Estimates, from a fitted model

Columns: ML-estimated elastic modulus [gigapascals]; ML-estimated thermal conductivity [W/(cm K)]
ruthenium carbide: 399 0.73
AlCu3 (space group Cmcm): 122 1.48
Co$_{4}$Ir: 254 0.65
Hf2SiC: 273 0.300
Ga2C5N3: 42.2 0.134
Ti$_{0.1}$V$_{0.9}$C: 459 0.243
ordered Ta0.5Nb0.5CuO4: 160 0.0303
Gd$_{1.33}$Ho$_{1.67}$NbO$_{7}$: 189 0.0092
Ba$_{0.42}$Ni$_{4}$Sb$_{10.8}$Sn$_{1.2}$: 110 0.129
Ba$_{2}$BrN: 50 0.0122
PdN0.1667Zn0.0667Mg0.1C0.3333 (space group Pm-3m): 120 0.116
Ba$_{3}$Mn$_{2}$O$_{7}$: 132 0.0160
Fe$_{2}$MnSi$_{0.17}$Al$_{0.83}$: 242 0.078
Tm$_{3}$BeSnAs$_{5}$: 105 0.0464
Ru$_{0.1}$Zn$_{0.9}$: 132 0.287
Fe$_{0.58}$Y$_{0.42}$: 87 0.055